The V_C (q = 0) defect in Sc2W2C3 (No. 12) (C-rich limit) was studied in ML-r²SCAN, where its E_form equals 1.64 eV.
The V_O (q = 0) defect in La4AgGaO (No. 63) (O-rich limit) was studied in ML-r²SCAN, where its E_form equals 6.42 eV.
Within ML-r²SCAN, the V_Cd (q = 0) defect in TiCdSO6 (No. 1) (Cd-rich limit) is found to have an E_form of 6.07 eV.
Within ML-r²SCAN, the V_H (q = 0) defect in C2H8AgClN2O4 (No. 14) (H-rich limit) is found to have an E_form of 1.64 eV.